Machine-learning estimates, not calculations

Cmcm YBO3(100) on F-43m ErNiSb(110); ML-predicted r²SCAN+rVV10; work of separation W_sep 1.74 J/m^2
cubic Nb3Pt(110) with a hexagonal WC(10-10) overlayer; ML-predicted r²SCAN+rVV10; work of separation W_sep 5.51 J/m^2
cubic RbCaF3(100) with a tetragonal HgCdTe2(001) [zincblende (100)] overlayer; ML-predicted r²SCAN+rVV10; work of separation W_sep 0.37 J/m^2
P6222 TaGe2(10-11) on Fm-3m RbCl(110); ML-predicted r²SCAN+rVV10 (remark: this method failed a lab check: work of separation); work of separation W_sep 0.45 J/m^2
cubic CoSi2(111) with a fcc Ag(100) overlayer; ML-predicted r²SCAN+rVV10; work of separation W_sep 2.19 J/m^2
cubic CsPbBr3(110) with a cubic TaIr3(100) overlayer; ML-predicted r²SCAN+rVV10 (remark: this method failed a lab check: work of separation); work of separation W_sep 1.18 J/m^2
Pm-3m SrZrO3(110) on P-43m Cu3TaTe4(100); ML-predicted r²SCAN+rVV10; work of separation W_sep 0.63 J/m^2
cubic PbS(111) with a hexagonal ZnS(10-10) [4H polytype] overlayer; ML-predicted r²SCAN+rVV10; work of separation W_sep 0.33 J/m^2